Predictions of a model fitted to DFT for materials that may not exist (not calculations):

Calculations on Hf3CoN [Cmcm] with ML-r²SCAN yield an estimated band gap Eg of 0.00 eV.